Estimates, from a fitted model

K0.4Cs0.6H (Fm-3m) (ML-estimated bulk modulus: 11 GPa)
Ca1 Cr4 Mg2 O9 (ML-estimated bulk modulus: 170 GPa)